Estimated by a model fitted to DFT

{"formula": "HoTl(111)/SrMg(111)", "xc": "ML-r²SCAN+rVV10", "work of interfacial separation [J/m^2]": 1.72}